Estimated by a model fitted to DFT

Compound	Theory	Remark	Work of separation W_sep [J m-2]
P63/mmc AuSn(10-10) deposited on R-3 Mo3Te4(01-12)	ML-r2SCAN+rVV10	-	0.8
P63/mmc Nb2AlC(0001) deposited on Fm-3m Al(110)	ML-r2SCAN+rVV10	-	3.7
film of Ir(111) on C-terminated W2C(110) (ζ-Fe2N type)	ML-r2SCAN+rVV10	this method has passed no lab check, and failed one on pairs that react	3.8
Cmcm TiSi2(001) deposited on P2/c ScNbO4(11-1)	ML-r2SCAN+rVV10	this method failed a lab check: work of separation	1.2
Ia-3 Dy2O3(110) on Ia-3 Tm2O3(110)	ML-r2SCAN+rVV10	-	2.9
film of W(110) on GeO2(110) (rutile structure)	ML-r2SCAN+rVV10	this method failed a lab check: a work of adhesion's change between two substrates	2.1
Cmcm SrSn(010) deposited on I4/mmm In(101)	ML-r2SCAN+rVV10	-	1
I-42m Cu2CdGeSe4(001) on Fm-3m Mg2Ge(111)	ML-r2SCAN+rVV10	-	0.9
P21/m PbTi3O7(100) deposited on Fm-3m SrO(100)	ML-r2SCAN+rVV10	-	1.2
P63/mmc Ti(10-11) deposited on I41md TaAs(103)	ML-r2SCAN+rVV10	-	4
Cmcm TiSi2(010) on Im-3m Fe(100)	ML-r2SCAN+rVV10	-	4.3
I4/mcm TlInTe2(110) deposited on R-3m RbHoO2(10-11)	ML-r2SCAN+rVV10	-	0.8
I-4 Cu2ZnSnS4(100) on Fd-3m Si(100)	ML-r2SCAN+rVV10	-	2
Pm-3m LaCd(110) deposited on Pm-3n Nb3Sn(110)	ML-r2SCAN+rVV10	-	2.9
Pm-3m SmRh(110) deposited on Pm-3m Sc3InN(110)	ML-r2SCAN+rVV10	-	2.6
I4/mcm Ir3Si(001) deposited on Pa-3 SrN2O6(100)	ML-r2SCAN+rVV10	this method failed a lab check: work of separation	1.8
Cu3Au(111) on LiTaO3(10−10) (lithium niobate structure)	ML-r2SCAN+rVV10	this method failed a lab check: a work of adhesion's change between two substrates	0.9
Fd-3m Ge(111) deposited on I-42d CaGeN2(101)	ML-r2SCAN+rVV10	-	1.6
P213 ZrOS(100) deposited on P-43m Cu3TaTe4(100)	ML-r2SCAN+rVV10	-	0.8
film of CuPd(110) on Sr-terminated SrHfO3(101) (orthorhombic perovskite type)	ML-r2SCAN+rVV10	this method failed a lab check: a work of adhesion's change between two substrates	1.4
Ibam SiSe2(100) deposited on Cm ScAl3N4(010) [wurtzite (11-20)]	ML-r2SCAN+rVV10	-	0.4
P-421m BaS3(100) deposited on Pnma SrCaGe(001)	ML-r2SCAN+rVV10	-	1.9
P63/mmc Hf(10-10) on P4132 Ta3Al2C(100)	ML-r2SCAN+rVV10	-	4.8
P63/mmc Hf(10-11) deposited on P42/mnm TaO2(100)	ML-r2SCAN+rVV10	-	2.8
Fd-3m LiZn(110) deposited on Fm-3m SrCl2(111)	ML-r2SCAN+rVV10	this method failed a lab check: work of separation	0.3
I41/a BaMoO4(001) deposited on R-3m NaInS2(10-14)	ML-r2SCAN+rVV10	-	0.6
P63/mmc Nb4AlC3(0001) deposited on R-3m RbErS2(0001)	ML-r2SCAN+rVV10	this method failed a lab check: work of separation	0.4
P4/mmm TiAl(001) on I4/mcm Ba3SiO5(001)	ML-r2SCAN+rVV10	this method failed a lab check: work of separation	1.5
R-3 In6WO12(0001) on P63/mmc WS2(0001)	ML-r2SCAN+rVV10	-	0.3
film of La(111) on Y2SiO5(001) (X2 oxyorthosilicate type)	ML-r2SCAN+rVV10	this method failed a lab check: a work of adhesion's change between two substrates	1.4
I41/amd Mo2N(101) deposited on P42/nmc ZrO2(101)	ML-r2SCAN+rVV10	this method failed a lab check: work of separation	2.2
R-3m MgCN2(01-12) deposited on Fm-3m ScN(100)	ML-r2SCAN+rVV10	-	1